Fe8Ti3As3P4 (space group #82) by ML-DFT-r2SCAN -> spin polarisation of current 1 %
GaNi3Ta2 (space group #194) by ML-DFT-r2SCAN -> spin polarisation of current 7 %
CoScSiC (space group #129) by ML-DFT-r2SCAN -> spin polarisation of current 2 %
Rh3Ni4Co3Mn2 (space group #44) by ML-DFT-r2SCAN -> spin polarisation of current 52 %
PdNi2Se2 (space group #5) by ML-DFT-r2SCAN -> spin polarisation of current 19 %
Mn2Cs2Se3S (space group #44) by ML-r2SCAN+rVV10 -> spin polarisation of current 100 %
WTi15Cu8O40 (space group #1) by ML-DFT-r2SCAN -> spin polarisation of current -98 %
GdNbBIr6 (space group #225) by ML-DFT-r2SCAN -> spin polarisation of current 0 %
Co23B2C4 (space group #44) by ML-DFT-r2SCAN -> spin polarisation of current 56 %
K3NiP2O8 (space group #12) by ML-r2SCAN+U -> spin polarisation of current 100 %
Ta4FeIr3 (space group I4/mmm) by ML-DFT-r2SCAN -> spin polarisation of current 3 %
Fe3PdAl (space group Cmcm) by ML-DFT-r2SCAN -> spin polarisation of current 76 %
Sn12Fe25Sb8 (space group #193) by ML-DFT-r2SCAN -> spin polarisation of current 60 %
NiCuO2 (space group #194) by ML-r2SCAN+U -> spin polarisation of current 100 %
Y14NbCoB9 (space group R3m) by ML-DFT-r2SCAN -> spin polarisation of current -3 %
LaMoBi2 (space group I4/mmm) by ML-r2SCAN+rVV10 -> spin polarisation of current -2 %